Estimated by a model fitted to DFT

At the surrogate DFT-HSE06 level, interstitial vanadium diffusion in rhombohedral lithium tantalate (space group No. 161) (3+ charge state) shows a migration barrier of 2.13 eV.
According to ML-predicted r2SCAN, migration of interstitial Ca in ZrSiO4 (space group I41/amd) (zircon-type, charge +2) has an energy barrier for diffusion (excluding formation) of 0.25 eV.
According to ML-predicted r2SCAN, Bi on C moving with a neighbouring V_C, q = 0 in SiC (3C) has a migration barrier of 5.99 eV.
At the ML-r2SCAN level, Mo_i in the +3 charge state in wurtzite BeO shows a long-range migration barrier of 2.29 eV.